# Surrogate-model predictions (not first-principles results)

When WO(Se₂O₅)(SeO₃) (Cc) is calculated with ML-r²SCAN+rVV10, the hole effective mass m_h* is 6.1 m_0.
When Bi2Mn3O9 (P31m) is calculated with ML-r²SCAN+U, the hole effective mass m_h* is 3.3 m_0.
When NiAs2O7 (P-1) is calculated with ML-r²SCAN+U, the hole effective mass m_h* is 6.6 m_0.
We ran ML-r²SCAN+rVV10 on ordered Cd₀.₅Zn₀.₅Se (R3m) and found that its hole effective mass m_h* is 0.68 m_0.